Estimated by a model fitted to DFT

With surrogate HSE06, we obtain for the first-neighbour pair formed by La substituting for Hf and an extra F atom between lattice sites in monoclinic HfO2 an energy gain upon La_Hf(0) + F_i(0) → La_Hf–F_i(0) of 1.79 eV. Calculations on the nearest-neighbour pair of Ca at a site normally held by Ga and one Cu atom in place of a host Ga atom in beta-Ga2O3 (C2/m) with ML-predicted HSE06 yield a binding energy of the -1 complex of 0.29 eV.